According to ML-r2SCAN+rVV10, amorphous AgTeSe (atomic ratio Ag:Te:Se = 11:84:5) (remark: a learned potential made the glass) has a formation energy of 0.1 eV/atom.
At the ML-r2SCAN meta-GGA level, Zn5La3Al2As5O5 (110) in Pmm2, #25 shows a surface energy of 0.8 J/m².
According to ML-r2SCAN+rVV10 with HSE06 band edges, InP (110) (F-43m) with an OsSb2 (110) (Pnnm) overlayer has a valence offset (film less substrate) of 0.1 eV.
According to ML-r2SCAN+rVV10, silver cadmium lanthanum sulfide (AgCd2LaS4) in Cm, #8 has a mean linear thermal expansion at 300 K of 7 ppm/K.
According to ML-r2SCAN+rVV10, bilayer PbAs2Te4 (remark: this method failed a lab check) has a work of separation of 0.34 J/m².
According to an ML model of the study of a defect (r2SCAN, against HSE06's band edges), hydrogen at an interstitial site (H_i) in iridium dinitride (IrN2) in P21/c, #14 (remark: further charges may be stable) has a defect's formation energy in mid-gap, under the growth that favours it of 2.8 eV.
According to ML-r2SCAN+rVV10, the interface between Sn (100) and HfSi (111) (FeB type) (remark: this method failed a lab check) has a work of separation of 1.7 J/m².
According to ML-r2SCAN+rVV10 with HSE06 band edges, Li2O (111) (Fm-3m) with an YI3 (0001) (R-3) overlayer has a valence offset (film less substrate) of -1.6 eV.
According to ML-r2SCAN meta-GGA, TaTiCa glass (atomic ratio Ta:Ti:Ca = 43:38:19) (remark: a learned potential made the glass) has a density of 7.9 g/cm³.
According to ML-r2SCAN meta-GGA, AuSn on GaN (10-10) has an interface energy of 1.3 J/m².
At the ML-r2SCAN meta-GGA level, amorphous Si49Zr18C17Ca16 oxide (remark: a learned potential made the glass) shows a static dielectric constant of 8.
According to ML-r2SCAN+rVV10 with HSE06 band edges, RbH (110) (Fm-3m) with a NdAlO3 (11-20) (R-3c) overlayer (remark: 4f levels left out) has a valence offset (film less substrate) of -1.1 eV.
According to ML-r2SCAN meta-GGA, Ag3TeS3 (001) in P21/m, #11 has a surface energy of 0.2 J/m².
According to ML-r2SCAN meta-GGA, Al6C3N2 in R-3m, #166 has an electronic permittivity by r2SCAN of 6.4.
According to ML-r2SCAN meta-GGA, GeN2O6 in Cc, #9 has a static dielectric constant of 5.8.
At the ML-RPBE level, a (11-21)-oriented surface of Co3Rh2Hg3 intermetallic in P-62m, #189 shows an adsorption energy of HCOO by RPBE of -0.9 eV.
At the ML-r2SCAN+rVV10 level, amorphous Ca45Mg28Si27 oxide (remark: a learned potential made the glass) shows a density of 2.9 g/cm³.
At the ML-r2SCAN+rVV10 with HSE06 band edges level, a TaRu (101) (P4/mmm) contact on SrZnO2 (001) (Pnma) (remark: this method failed a lab check) shows an electron barrier of 0.4 eV.
According to ML-r2SCAN meta-GGA, the AuZn–a-HfSiO4 interface (remark: a learned potential made the glass; this method failed a lab check) has an effective work function of 4.3 eV.
According to an ML model of a dielectric-dependent hybrid+SOC, the PbTiO3/KNb0.5Sb0.5O3 heterojunction, strained to AgNbO3 (001) (remark: this method failed a lab check) has a hole barrier from the first layer into the second of 1.5 eV.
According to ML-r2SCAN+rVV10, a (20-1)-oriented surface of lanthanum bismuth oxide (LaBiO2) in C2/m, #12 has a surface energy of 0.7 J/m².
At the ML-HSE06 hybrid DFT level, SrSnNb2O7 in I-4m2 shows a predicted band gap of 1.5 eV.
At the ML-r2SCAN meta-GGA level, a neutral barium-site vacancy (V_Ba) in Ba3Pt8Tl intermetallic in R3m, #160 (Ba-rich regime) shows a formation energy of 2.5 eV.
According to ML-r2SCAN with HSE06 band edges, Li on Cd's site in CsCdP3O9 in Pnma (in the growth that favours it most) (remark: further charges may be stable) has a formation energy with Fermi level in mid gap of -0.1 eV.
According to ML-r2SCAN with HSE06 band edges, AuSn on InGaAs2 (001) (remark: this method failed a lab check) has an electron barrier of 0.0 eV.
At the ML-r2SCAN meta-GGA level, lanthanum rhodium boride (La2RhB10) in Pbam, #55 shows a predicted band gap of 0.0 eV.
According to ML-r2SCAN+rVV10, NaGe3As3 in Pmc21 has a bulk modulus of 30 GPa.
According to ML-r2SCAN meta-GGA, a (011)-oriented surface of lanthanum tantalum oxide (La3TaO7) in Cmcm, #63 (from the bulk band edges) has an ionization energy of 6.0 eV.
At the ML-DD-r2SCANH with spin-orbit coupling level, Sr4PbO6 in R-3c shows a predicted band gap of 4.4 eV.
At the ML-r2SCAN meta-GGA level, amorphous C48Zr52 at 2.694 g/cm³ (remark: a learned potential made the glass) shows a static dielectric constant of 17.
At the ML-r2SCAN meta-GGA level, a dilute Pt solute in yttrium (Y) in P63/mmc, #194 shows a heat of solution from its element of -1.7 eV.
At the ML-r2SCAN+rVV10 level, titanium platinum phosphide (TiPt3P2) in P2/m, #10 shows a predicted band gap of 0.0 eV.